Predictions of a model fitted to DFT for possibly hypothetical materials (not simulated directly)

C16H21As3 (Cc) by ML-DFT-r2SCAN => r2SCAN E_g w/o SOC 3.55 eV
K1 S4 Sr1 (P2_1/c) by ML-DFT-r2SCAN => r2SCAN E_g w/o SOC 1.79 eV
K2CaZrSe4 (P2/m) by ML-DFT-r2SCAN => r2SCAN E_g w/o SOC 1.03 eV
F1 H14 N1 O6 Si13 (P2/m) by ML-DFT-r2SCAN => r2SCAN E_g w/o SOC 3.13 eV
Rb3Sb (rubidium antimonide) (P6_3/mmc) by ML-DFT-r2SCAN => r2SCAN E_g w/o SOC 0.41 eV
Ga2 H8 K1 Tl1 (R-3) by ML-DFT-r2SCAN => r2SCAN E_g w/o SOC 4.37 eV
FrRb3Li2Ag6Cl12 (Cmcm) by ML-DFT-r2SCAN => r2SCAN E_g w/o SOC 2.52 eV
Mg1 Se4 Sn1 Tl2 (I-42m) by ML-DFT-r2SCAN => r2SCAN E_g w/o SOC 0.85 eV
Ag2 Ho3 I15 K3 Li1 (P1) by ML-DFT-r2SCAN (remark: 4f levels left out) => r2SCAN E_g w/o SOC 3.01 eV
Cl5 Cs2 Rb1 Tl2 (Immm) by ML-DFT-r2SCAN => r2SCAN E_g w/o SOC 3.77 eV
Ba1 K2 S6 Te2 (P-1) by ML-DFT-r2SCAN => r2SCAN E_g w/o SOC 2.10 eV
Co4 Cu1 Ga1 Se8 (F-43m) by ML-DFT-r2SCAN => r2SCAN E_g w/o SOC 0.36 eV
Ca6 N2 Se3 (R-3c) by ML-DFT-r2SCAN => r2SCAN E_g w/o SOC 2.39 eV
Cs2LiGaAs2 (Ibam) by ML-DFT-r2SCAN => r2SCAN E_g w/o SOC 1.39 eV
Ge1 S5 Y2 (Pnma) by ML-DFT-r2SCAN => r2SCAN E_g w/o SOC 1.09 eV
Ba2 O6 Pa1 Tl1 (C2/m) by ML-DFT-r2SCAN => r2SCAN E_g w/o SOC 2.76 eV